Approximate values from a learned model for materials that may not exist:

Q: What does ML-r2SCAN shifted to the HSE06 gap give for Mg10Ge3O14F4 in P-1?
A: The n(589 nm) is 1.66.

Q: What does ML-DFT-r2SCAN give for AgZn3La in Cmme?
A: The imaginary part of the dielectric constant due to interband transitions at 3 eV is 8.0.

Task: estimate the ML-r2SCAN+rVV10 with HSE06 band edges result for the TlInSe2(211) (I4/mcm)/PdP2O6(010) (Pmna) heterojunction.
Answer: CBO (TlInSe2 − PdP2O6) -0.88 eV

Q: What does ML-DFT-r2SCAN give for VPbS3 in Cc?
A: The width of the largest phonon bandgap is 54 cm^-1.